Predictions of a model fitted to DFT for known or invented materials (not first-principles results):

We ran ML-r²SCAN on Pt12Ga2Cd4Cr2Dy (I-4m2, tetragonal) and found that its ρλ product along the best axis is 21.0 ×10⁻¹⁶ Ω m². We ran ML-r²SCAN on Ca2Pd6B (P4/mmm) and found that its ρλ product along the best axis is 23.5 ×10⁻¹⁶ Ω m². When TaNiAs2 (Pnma) is calculated with ML-r²SCAN, the ρλ product along the best axis is 21.2 ×10⁻¹⁶ Ω m². We ran ML-r²SCAN on Zn3Pd2Sc (P6/mmm, hexagonal) and found that its ρλ product along the best axis is 7.5 ×10⁻¹⁶ Ω m². We ran ML-r²SCAN on Pt3Rh2 (P6_3/mmc, hexagonal) and found that its ρλ product along the best axis is 4.57 ×10⁻¹⁶ Ω m². When Ca2Pt8P (Amm2) is calculated with ML-r²SCAN, the ρλ product along the best axis is 12.6 ×10⁻¹⁶ Ω m². When AlW3V8 (R3m, rhombohedral) is calculated with ML-r²SCAN, the ρλ product along the best axis is 12.7 ×10⁻¹⁶ Ω m². We ran ML-r²SCAN on CuRhTi2 (P4mm, tetragonal) and found that its ρλ product along the best axis is 12.9 ×10⁻¹⁶ Ω m².